Neural-network predictions for known or invented materials (not first-principles results).

| formula | symmetry | functional | remark | result |
|---|---|---|---|---|
| (1 3 0)-oriented Hf2N4Tb surface | Cmcm | ML-r²SCAN | - | electron work function 3.85 eV |
| RhSi(100) [P2_13] contact on Sr3P4(100) [Fdd2], coincidence cell 3 | - | ML-r2SCAN+rVV10 with HSE06 band edges | this method failed a lab check | n-type barrier height 0.62 eV |